formula, functional, remark, conduction-edge offset (barrier for electrons) [eV]
a-Mg0.7Zr0.3O1.3 on a 1L-WS2 substrate, ML-r2SCAN with hybrid band edges, a learned potential made the glass; this method failed a lab check, 2.7
a-Sc0.6La0.4O1.5 on a 1L-WS2 substrate, ML-r2SCAN with hybrid band edges, a learned potential made the glass; this method failed a lab check, 3.2
a-Al0.6P0.4O1.38N0.35 on a GaN substrate, ML-r2SCAN with hybrid band edges, a learned potential made the glass; this method failed a lab check, 3.4
a-Y0.8Al0.2O1.5 on a GaAs substrate, ML-r2SCAN with hybrid band edges, a learned potential made the glass; this method failed a lab check, 2.0